Formula  Space group  System  Method  Result
AlPr₂Ge₄  Pnma  (101) slab  ML-RPBE  oxygen adsorption energy calculated with the RPBE functional -1.5 eV
Zn$_{2}$Hf$_{2}$Mg(311) surface  P4/mbm, No. 127  -  an ML model of the study of adsorption in HSE06+D4 (starting from r2SCAN's structures)  HSE06+D4 adsorption energy of nitrogen -3.0 eV
W5IrC4  P-6m2  (10-10) surface  ML-RPBE  oxygen adsorption energy calculated with the RPBE functional -1.3 eV
PtPd$_{4}$Sc(110) surface  Cmmm, No. 65  -  an ML model of the study of adsorption in HSE06+D4 (starting from r2SCAN's structures)  HSE06+D4 adsorption energy of nitrogen 0.2 eV
chalcopyrite copper aluminum ditelluride(110) surface  -  -  an ML model of the study of adsorption in HSE06 (starting from r2SCAN+rVV10's structures)  HSE06 ΔE$_{ads}$(O) 0.8 eV
AgNa$_{3}$Sb$_{4}$Se$_{4}$S$_{4}$(101) surface  Pnma, No. 62  -  an ML model of the study of adsorption in HSE06+D4 (starting from r2SCAN+rVV10's structures)  HSE06+D4 adsorption energy of sulfur 0.3 eV
TiY$_{2}$C$_{3}$(112) surface  Immm, No. 71  -  an ML model of the study of adsorption in HSE06 (starting from r2SCAN's structures)  HSE06 ΔE$_{ads}$(H) -1.4 eV
CuFe$_{3}$Sc$_{2}$Si$_{6}$(20$\bar{1}$) surface  C2/m, No. 12  -  an ML model of the study of adsorption in HSE06 (starting from r2SCAN's structures)  HSE06 ΔE$_{ads}$(N) -0.8 eV
Zn$_{23}$Sc$_{6}$Si(210) surface  Fm$\bar{3}$m, No. 225  -  an ML model of the study of adsorption in HSE06+D4 (starting from r2SCAN+rVV10's structures)  HSE06+D4 adsorption energy of sulfur -3.0 eV
Yb$_{2}$Zr$_{2}$AlSi$_{6}$Au(011) surface  Cm, No. 8  -  ML-r²SCAN  meta-GGA (r2SCAN) adsorption energy for *H -0.5 eV
Hf3TiC4  C2/m  (31-1) surface  an ML model of the study of adsorption in HSE06 (starting from r2SCAN's structures)  HSE06 ΔE$_{ads}$(H) -0.7 eV
HfZnBi$_{4}$(100) surface  P4/nmm, No. 129  -  ML-r²SCAN  r2SCAN-calculated adsorption energy E$_{ads}$ for CH$_{3}$ 0.6 eV
CdNi$_{3}$O$_{4}$(311) surface  Cmmm, No. 65  -  ML-RPBE  hydrogen adsorption energy calculated with the RPBE functional 0.0 eV
Tl$_{2}$Ce$_{21}$S$_{31}$(11$\bar{2}$0) surface  P6$_{1}$22, No. 178  -  ML-r²SCAN  meta-GGA (r2SCAN) adsorption energy for *H -0.6 eV
Sn$_{2}$Ag$_{6}$Sr(111) surface  P4/mmm, No. 123  -  ML-BEEF-vdW, on RPBE's structures  adsorption energy ΔE_F calculated with the BEEF-vdW functional -1.2 eV
TiTh$_{3}$C$_{4}$(0001) surface  R$\bar{3}$m, No. 166  -  ML-RPBE  nitrogen adsorption energy calculated with the RPBE functional -1.4 eV
AlNi$_{5}$Sc$_{6}$(021) surface  Cmmm, No. 65  -  an ML model of the study of adsorption in HSE06 (starting from r2SCAN's structures)  HSE06 ΔE$_{ads}$(S) -3.3 eV
Zn$_{4}$ZrMg$_{4}$Hf$_{5}$Lu$_{3}$(110) surface  P4/mmm, No. 123  -  ML-r²SCAN  r2SCAN-calculated adsorption energy E$_{ads}$ for H$_{2}$O -1.1 eV
Y$_{4}$Te$_{3}$S(001) surface  Cmmm, No. 65  -  ML-r²SCAN  meta-GGA (r2SCAN) adsorption energy for *H -0.6 eV
PdBa$_{6}$N(31$\bar{1}$) surface  C2/m, No. 12  -  ML-r²SCAN  meta-GGA (r2SCAN) adsorption energy for *H -0.8 eV
ZrMn2  P6/mmm  (10-11) surface  ML-RPBE  OH adsorption energy (RPBE) -1.7 eV
MoO  Pm-3m  (100) surface  ML-RPBE  hydrogen adsorption energy calculated with the RPBE functional -0.4 eV
Cu$_{2}$GeTe$_{3}$ (copper germanium telluride)  P4mm, No. 99  (100) surface plane  ML-RPBE  oxygen adsorption energy calculated with the RPBE functional 1.2 eV
GaNiLa$_{2}$(10$\bar{1}$) surface  P2$_{1}$/m, No. 11  -  ML-RPBE  hydrogen adsorption energy calculated with the RPBE functional -0.6 eV
Sn$_{2}$Hf$_{5}$(010) surface  Cmcm, No. 63  -  an ML model of the study of adsorption in HSE06+D4 (starting from r2SCAN's structures)  HSE06+D4 adsorption energy of hydrogen -0.3 eV
GaCuMg$_{6}$(112) surface  I4/mmm, No. 139  -  ML-BEEF-vdW, on RPBE's structures  adsorption energy ΔE_H calculated with the BEEF-vdW functional -0.1 eV
Sr2SiTe15RuPt3  P1  (101) surface  ML-r²SCAN  meta-GGA (r2SCAN) adsorption energy for *H -0.3 eV
HgGeS  P21/m  (102) surface  an ML model of the study of adsorption in HSE06+D4 (starting from r2SCAN's structures)  energy of adsorption of CO from the D4-corrected HSE06 hybrid functional -0.1 eV
CaPdGd$_{2}$(0001) surface  R3m, No. 160  -  ML-RPBE  hydrogen adsorption energy calculated with the RPBE functional -0.7 eV
BiInS  Pnma  (001) surface  an ML model of the study of adsorption in HSE06 (starting from r2SCAN+rVV10's structures)  HSE06 adsorption energy of CO -0.1 eV
Ti$_{4}$ZnLiN$_{3}$(0001) surface  P3m1, No. 156  -  ML-RPBE  carbon adsorption energy calculated with the RPBE functional 3.5 eV
Ti$_{8}$ScN$_{11}$(010) surface  P$\bar{1}$, No. 2  -  ML-BEEF-vdW, on RPBE's structures  BEEF-vdW adsorption energy of CO -0.8 eV